1. triclinic CeNpSc2SiN (space group P-1), (011) slab: ML-r2SCAN WF 2.84 eV
2. MoSi2(110) contact to single-layer BiOBr: ML-r2SCAN+rVV10 with HSE06 band edges (remark: this method failed a lab check) Schottky barrier height for electrons -0.59 eV
3. tetragonal Pt7ZnBi2P2 (space group I4/mmm): ML-r2SCAN predicted energy band gap 0.00 eV
4. trigonal La3Mg6Sn15Sb5As14 (space group P-3m1): ML-r2SCAN predicted energy band gap 0.00 eV
5. melt-quenched amorphous Ge0.48S0.34P0.18: ML-r2SCAN+rVV10 (remark: a learned potential made the glass) ΔE_form -0.04 eV/atom
6. Mg0.6Zr0.4S1.4–Si interface: ML-r2SCAN with hybrid band edges (remark: a learned potential made the glass; this method failed a lab check) conduction band offset of the insulator with respect to the semiconductor 0.97 eV
7. amorphous Hf62Al25Ge13 oxide: ML-r2SCAN (remark: a learned potential made the glass) static dielectric constant 15.0
8. Na2GaAlS4 (space group I-4): ML-r2SCAN me* 0.34 m0